Properties predicted by machine learning (not simulated directly):

ML-r2SCAN gives a dilute Mg solute in Zr (P6/mmm) a solution energy relative to the elemental solute of 0.26 eV.
ML-r2SCAN+rVV10 with HSE06 band edges gives carbon(100) (Fd-3m) on palladium tetrafluoride (100) (Fdd2) a valence band offset (C relative to PdF4) of 0.62 eV.
ML-HSE06 on a learned potential's paths predicts that Na vacancy (v_Na) diffusion in Na2TaNbO6 (Ima2) (ion charge: 1, path: the easiest) has a migration energy of 1.04 eV.
ML-r2SCAN predicts that Zn2SnO4 (R-3) has a bulk modulus B of 113 GPa.
ML-r2SCAN+rVV10 gives melt-quenched amorphous Ge16P22S62 (remark: a learned potential made the glass) an energy of formation of -0.19 eV atom⁻¹.
ML-r2SCAN+rVV10 predicts that Cs2AsPb2S6 (P-1) has a CBM effective mass of 1.36 mₑ.
ML-r2SCAN+rVV10 gives C7H12AgAs5Al3 (P-1) an effective hole mass of 2.51 mₑ.
ML-r2SCAN predicts that Y2Ga4P3 (P-3) has a bulk modulus B of 76 GPa.